Estimated by a model fitted to DFT

polar orthorhombic HfO2, W_Hf-Co_i complex by ML-HSE06 (remark: shallow levels aren't counted) => +5/+4 ionization level above the VBM 1.2 eV